Predictions of a model fitted to DFT for possibly hypothetical materials.

amorphous Co₀.₇Nb₀.₂B₀.₁ alloy was studied in ML-r²SCAN (remark: a learned potential made the glass; the modulus is about 15% above a fully relaxed glass's), where its Young's modulus equals 165 GPa.
Within ML-r²SCAN, a BeAl₂SnN₄(010) slab in Pmn2₁ is found to have an ionization potential of 5.75 eV.